Surrogate-model predictions

{"compound": "NiSb(10-11) deposited on KErTe2(11-20)", "method": "ML-estimated r2SCAN+rVV10", "remark": "this method failed a lab check: work of separation", "work of separation [J/m²]": 1.11}
{"compound": "Ca(001) on B-ended MoB2(0001) (rhombohedral MoB2 structure)", "method": "ML-estimated r2SCAN+rVV10", "remark": "this method has passed no lab check, and failed one on pairs that react", "work of separation [J/m²]": 2.96}
{"compound": "Ta3AlC2(0001) deposited on TaSi2(0001)", "method": "ML-estimated r2SCAN+rVV10", "work of separation [J/m²]": 5.16}
{"compound": "ScPO4(100) deposited on BaPdS2(010)", "method": "ML-estimated r2SCAN+rVV10", "work of separation [J/m²]": 0.82}
{"compound": "TaNi2(112) deposited on Ta2GaC(0001)", "method": "ML-estimated r2SCAN+rVV10", "work of separation [J/m²]": 5.15}
{"compound": "SrAg5(0001) deposited on InF3(01-12)", "method": "ML-estimated r2SCAN+rVV10", "remark": "this method failed a lab check: work of separation", "work of separation [J/m²]": 1.8}
{"compound": "I4/mmm In(001) on Pnma SrHfO3(001)", "method": "ML-estimated r2SCAN+rVV10", "remark": "this method failed a lab check: work of separation", "work of separation [J/m²]": 0.66}
{"compound": "I4/mcm TlInSe2(110) on P63/mmc LaSeF(10-12)", "method": "ML-estimated r2SCAN+rVV10", "work of separation [J/m²]": 0.87}
{"compound": "Os(0001) deposited on Sr2NI(10-14)", "method": "ML-estimated r2SCAN+rVV10", "remark": "this method failed a lab check: work of separation", "work of separation [J/m²]": 0.95}
{"compound": "PdCu3(100) deposited on Zr3GeO8(001)", "method": "ML-estimated r2SCAN+rVV10", "remark": "this method failed a lab check: work of separation", "work of separation [J/m²]": 1.37}
{"compound": "CuGaS2(103) deposited on SrSi6N8(010)", "method": "ML-estimated r2SCAN+rVV10", "work of separation [J/m²]": 1.19}
{"compound": "P-3m1 Nd2O2Se(01-11) on Fm-3m NaCl(100)", "method": "ML-estimated r2SCAN+rVV10", "work of separation [J/m²]": 0.62}